Machine-learning estimates, not calculations

Crystal  Method  Remark  Work of separation (WoS) [J/m²]
Zr$_2$Ni(101) (I4/mcm) deposited on FeB(110) (Pnma)  ML-estimated r²SCAN+rVV10  -  4.31
Pna21 CdP2(100) on Pmc21 AlGaN2(100) [wurtzite (11-20)]  ML-estimated r²SCAN+rVV10  -  1.02
P-4m2 AlInP2(001) [zincblende (100)] on P43212 ZnP2(001)  ML-estimated r²SCAN+rVV10  -  0.84
TiGa$_3$(101) (I4/mmm) deposited on LuRh$_2$(111) (Fd$\bar{3}$m)  ML-estimated r²SCAN+rVV10  -  3.99
BaAg$_5$(0001) (P6/mmm) deposited on SrZrO$_3$(100) (Pm$\bar{3}$m)  ML-estimated r²SCAN+rVV10  this method failed a lab check: work of separation  1.02
I4/mcm CuAl2(211) on R32 Ni3S2(21-31)  ML-estimated r²SCAN+rVV10  -  1.66
TiSi$_2$(010) (Cmcm) deposited on ZnV$_2$O$_6$(10$\bar{1}$) (C2/m)  ML-estimated r²SCAN+rVV10  this method failed a lab check: work of separation  2.15
Bi$_4$Se$_3$(0001) (R$\bar{3}$m) deposited on SrF$_2$(111) (Fm$\bar{3}$m)  ML-estimated r²SCAN+rVV10  this method failed a lab check: work of separation  0.29
CuTe(001) (Pmmn) deposited on Cu$_3$TaSe$_4$(100) (P$\bar{4}$3m)  ML-estimated r²SCAN+rVV10  this method failed a lab check: work of separation  0.49
YCu$_5$(10$\bar{1}$0) (P6/mmm) deposited on HfO$_2$(010) (Pbca)  ML-estimated r²SCAN+rVV10  this method failed a lab check: work of separation  1.93
Tm(10$\bar{1}$1) (P6$_3$/mmc) deposited on Rh$_2$P(111) (Fm$\bar{3}$m)  ML-estimated r²SCAN+rVV10  -  3.97
TlBiS$_2$(10$\bar{1}$4) (R$\bar{3}$m) deposited on HfO$_2$(110) (Fm$\bar{3}$m)  ML-estimated r²SCAN+rVV10  -  0.79
YH$_2$(111) (Fm$\bar{3}$m) deposited on SrIn$_2$P$_2$(0001) (P6$_3$/mmc)  ML-estimated r²SCAN+rVV10  this method failed a lab check: work of separation  1.57
Si(100) (Fd$\bar{3}$m) deposited on La$_2$Si$_2$O$_7$(011) (P2$_1$/c)  ML-estimated r²SCAN+rVV10  -  1.13
Nd$_2$O$_2$Se(0001) (P$\bar{3}$m1) deposited on Pr$_2$O$_2$S(0001) (P$\bar{3}$m1)  ML-estimated r²SCAN+rVV10  -  2.03
RuB$_2$(100) (Pmmn) deposited on MoO$_2$(10$\bar{1}$) (P2$_1$/c)  ML-estimated r²SCAN+rVV10  -  2.51